Learned estimates of DFT results.

Formula	Functional	Remark	Valence offset (film less substrate) [eV]
RbF(100) [Fm-3m]/Nd2O2Se(01-11) [P-3m1] heterointerface, fit 2	ML-r²SCAN+rVV10 with HSE06 band edges	4f levels left out	-4.5